Provenance: each value below was estimated by a machine-learned model emulating the named method, and none was calculated or measured. Some random noise has been added.

In the case of Cd on Si's site next to interstitial W in zinc-blende SiGe (F-43m, an ordered alloy), the complex binding energy (positive means attraction) for neutral pair from neutral constituents from ML-predicted HSE06 is 1.77 eV.
For a Co–F defect pair (Co<sub>Si</sub>–F<sub>Si</sub>) in zinc blende SiGe (F-43m, #216, long-range-ordered alloy), ML-predicted HSE06 gives the binding energy E<sub>b</sub> for neutral pair from neutral constituents (isolated defects minus complex) as 1.08 eV.
With exchange and correlation described by ML-predicted HSE06, the interstitial binding energy (relative to the existing neutral cluster and a distant neutral interstitial, positive if bound) for Ni at an interstitial site trapped by a vacant site bordered by one Sn in substitutional positions in silicon is 3.08 eV.
Next is the S–Ag complex (Sᵢ–Ag_Si) in Si, where ML-predicted HSE06 puts the binding energy of the complex (neutral defects, energy cost of separating the pair) at 1.5 eV.
If you need the trapping energy (energy released when the neutral cluster binds one more neutral interstitial) for an interstitial Nb atom bound to a cluster of three Mg substituted next to a vacancy in diamond cubic Si (Fd-3m), ML-predicted HSE06 gives 1.7 eV.
